Throughout this document, values are a machine-learned model's estimates of what the named functional would produce, not calculations or measurements. Some random noise has been added.

Based on ML-estimated DFT-r2SCAN, the segregation energy (final minus initial energy as the dopant leaves the semiconductor interior for the best interface site) for the IrO₂ (rutile type)/SiGe (001) interface with one B atom in an interstitial position (remark: an idealized interface) is estimated at about -5.9 eV.
The ML-estimated r2SCAN+rVV10 relaxed interfacial work of separation for a layer of Bi (0001) on a substrate of Ga₂O₃ (100) (β-gallia structure) with 13.3 atoms/nm² of N sandwiched between them (remark: this method failed a lab check: a work of adhesion's change between two substrates) is about 0.4 J m-2.
Next is S incorporated on the O sublattice complexed with Sn incorporated on the Ge sublattice in rutile GeO2, where ML-estimated DFT-HSE06 puts the binding energy (positive if they attract) (between neutral defects) at -0.3 eV.
Note that the ML-estimated DFT-HSE06 binding energy (positive if they attract) (between neutral defects) for a pair made of a Cr-on-Ga substitution and a Bi-on-N substitution in wurtzite gallium(III) nitride (P63mc) is 1.8 eV.
Entry for an interface between V and Si (110) containing the Ge_Si substitutional defect (remark: an idealized interface): ML-estimated DFT-r2SCAN interface segregation energy (lowest-energy interface site minus semiconductor bulk site) = about -0.1 eV.
For an interface between ZrAg and Si (001) containing the Al_i defect (remark: an idealized interface), the ML-estimated DFT-r2SCAN interface segregation energy (referenced to the dopant inside the semiconductor, negative if the best interface site attracts it) is about -3.35 eV.
Modelling Ir (001) in contact with LaAlO₃ (112̄0) (rhombohedral perovskite structure) across an interface containing 0.94 ML of Cl (remark: not checked against measurements) with ML-estimated DFT-r2SCAN, one finds that the relaxed film-substrate work of separation is 0.6 J m-2.
The ML-estimated DFT-r2SCAN data give the work of separation for a film of Bi (0001) on Ti₂N (111) (anti-rutile structure) with H impurities at 1.3e15 cm⁻² at the interface (remark: not checked against measurements) as 0.0 J m-2.
In the case of Ge at a site normally held by Mo next to the Sb-on-Mo substitution in single-layer MoSe₂ (remark: all defects neutral), the defect-defect binding energy from ML-estimated DFT-HSE06 is about 0.76 eV.
